{"compound": "Y4HfRu", "space_group": "P4/mmm", "method": "ML-r²SCAN", "LSPR quality factor −ε′/ε″ (λ = 633 nm)": 0.14}
{"compound": "Ce2PuTe4", "space_group": "Fm-3m", "method": "ML-r²SCAN", "550 nm reflectance [%]": 27.7}